Surrogate-model predictions

| crystal | space group | case | theory | remark | result |
|---|---|---|---|---|---|
| beta-Si₃N₄ | P6₃/m, #176 | B(Si)-Ta(Si) associate | ML-estimated HSE | shallow levels aren't counted | (2-/-) CTL above the VBM 5.08 eV |
| gallium nitride GaN | - | Y(Ga)-Cuᵢ associate | ML-predicted HSE | shallow levels aren't counted | (-/+) CTL above the VBM 3.07 eV |
| 4H-SiC | P63mc | Cl on C's site next to Ta on Si's site | estimated HSE | shallow levels aren't counted | (0/+) CTL above the VBM 2.39 eV |
| monoclinic hafnium zirconium oxide HfZrO₄ | Pc, #7 | La(Zr)-Mn(Hf) associate, ordered mixed crystal | estimated HSE | shallow levels aren't counted | (0/+) CTL above the VBM 0.85 eV |
| α-quartz SiO₂ | - | V(Si)-Cuᵢ associate | ML-estimated HSE | shallow levels aren't counted | (3-/2-) CTL above the VBM 5.64 eV |
| θ-Al₂O₃ | - | Mg(Al)-Cᵢ associate | ML-HSE | shallow levels aren't counted | (2-/-) CTL above the VBM 5.44 eV |
| β-Ga₂O₃ | C2/m, #12 | Cu(Ga)-Si(Ga) associate | ML-predicted HSE | shallow levels aren't counted | (0/+) CTL above the VBM 1.39 eV |
| monoclinic indium gallium zinc oxide InGaZnO₄ | P2/m, #10 | Nb(In)-Fᵢ associate, ordered mixed crystal | ML-estimated HSE | shallow levels aren't counted | (+/2+) CTL above the VBM 0.28 eV |